Estimated by a model fitted to DFT

monoclinic HfO2 (P21/c), Ta on Hf's site next to interstitial K by estimated HSE06 (remark: shallow levels aren't counted) => transition level ε(0/1-) measured from the VBM 5.65 eV
aluminum nitride, pair made of S replacing N and Cl replacing N (S(N)–Cl(N)) by surrogate HSE06 (remark: shallow levels aren't counted) => transition level ε(2+/1+) measured from the VBM 4.23 eV
β-silicon nitride, pair made of Ga replacing Si and Al replacing Si (Ga(Si)–Al(Si)) by estimated HSE06 (remark: shallow levels aren't counted) => transition level ε(0/1-) measured from the VBM 0.65 eV
monoclinic zirconium dioxide, pair made of Si replacing O and N replacing O (Si(O)–N(O)) by ML-estimated HSE06 (remark: shallow levels aren't counted) => transition level ε(1-/3-) measured from the VBM 3.96 eV
hexagonal boron nitride, pair made of Li replacing B and Ga replacing B (Li(B)–Ga(B)) by ML-HSE06 (remark: shallow levels aren't counted) => transition level ε(0/1-) measured from the VBM 2.27 eV
4H-silicon carbide (P6₃mc), pair made of N replacing C and Cu replacing Si (N(C)–Cu(Si)) by surrogate HSE06 (remark: shallow levels aren't counted) => transition level ε(1-/2-) measured from the VBM 2.01 eV